Properties predicted by machine learning for possibly hypothetical materials (not calculations):

formula  space group  system  functional  remark  result
TiO2  Pbca  V on Ti's site  ML-DFT-HSE06  further charges may be stable  trap level Et − Ev (0/−1) 2.69 eV
Ca2RhZn3  R-3m  -  ML-DFT-r2SCAN  -  bulk elastic modulus 73 GPa
Y3Ni6Ge5  Immm, no. 71  -  ML-DFT-r2SCAN  -  bulk elastic modulus 131 GPa
CsBa2NpO5  Immm, no. 71  neutral O-site vacancy, oxygen chemical potential at its upper limit  ML-r2SCAN+U  -  formation energy E_f 5.10 eV
TiNiSi-type MnCoGe  -  migration of the Co interstitial, path: the easiest  ML-r2SCAN on a learned potential's paths  -  diffusion barrier 0.87 eV
a-SiO2/a-HfO2 heterostructure with a ternary oxide interlayer of 50 cation% Pr and 50 cation% Ca  -  -  ML-DFT-r2SCAN  a learned potential made the glass; this method failed a lab check; the HfO2 is largely crystalline  threshold-voltage change (ΔVTH) -0.790 V
YTiGa  Pnma  -  ML-DFT-r2SCAN  -  modulus of rigidity 46.5 GPa
Ba3AgSbO6(11-20) surface  R-3c, no. 167  -  ML-DFT-r2SCAN  -  valence band maximum below the vacuum level 3.17 eV
WOsB2  Amm2, no. 38  -  ML-DFT-r2SCAN  -  E_f -0.16 eV atom⁻¹
BaSr2Ga4O9(010) surface  Pc, no. 7  from the bulk band edges  ML-DFT-HSE06  -  valence band maximum below the vacuum level 7.02 eV
CsZr12Rh12Te8Se4Br  Cmmm, no. 65  -  ML-r2SCAN+rVV10  -  predicted band gap 0.00 eV
TiAu2Ni  I4/mmm  (101) surface  ML-r2SCAN+rVV10  -  WF 4.76 eV
glassy ZnO–WO3–SiO2 (64 mol% ZnO, 25 mol% WO3, 11 mol% SiO2)  -  -  ML-DFT-r2SCAN  a learned potential made the glass  zero-frequency dielectric constant 11.3
SrCo2Si2Ge3(11-20) surface  R3m, no. 160  -  an ML model of the study of adsorption in HSE06+D4 (starting from r2SCAN's structures)  -  HSE06-D4 adsorption energy of CO -1.96 eV
NbW2O6  P4_2/mnm, no. 136  -  ML-DFT-HSE06  -  predicted band gap 0.42 eV
HgCdS (Hg fraction 0.5)/In0.4375Al0.5625As0.8125Sb0.1875 heterojunction grown on ZnTe(001)  -  -  ML-HSE06 + spin-orbit coupling  this method failed a lab check  valence band offset (Hg0.5Cd0.5S relative to In0.4375Al0.5625As0.8125Sb0.1875) -0.76 eV
a-Al2O3 covered by Rh3La  -  -  ML-DFT-r2SCAN  a learned potential made the glass; this method failed a lab check  gate electrode EWF 3.80 eV
Dy2Co3In9  Cmcm  -  ML-DFT-r2SCAN  -  modulus of rigidity 47.8 GPa
Y3O4Cl  Cmcm, no. 63  Cl-on-O antisite defect  ML-DD-RSH-CAM  further charges may be stable  trap level Et − Ev (+1/0) 6.29 eV
GaSb/Al0.875Ga0.125As0.3125Sb0.6875 heterojunction grown on GaP0.25Sb0.75(110)  -  -  ML-HSE06 + spin-orbit coupling  this method failed a lab check  valence band offset (GaSb relative to Al0.875Ga0.125As0.3125Sb0.6875) 0.67 eV
BaInSN  Pca2_1, no. 29  -  ML-DFT-r2SCAN  -  high-frequency dielectric constant 5.71
Cmcm Pd3Te2(110)/Ima2 Ca2Al2O5(110), coincidence cell 2  -  -  ML-r2SCAN+rVV10 with HSE06 band edges  this method failed a lab check  n-SBH 3.66 eV
Nb3Ru3Ge2Ga  P31m, no. 157  -  ML-DFT-r2SCAN  -  bulk elastic modulus 214 GPa
TiCu2Al on Si(111), with segregated Al  -  -  ML-r2SCAN with HSE06 band edges  this method failed a lab check  n-SBH 0.42 eV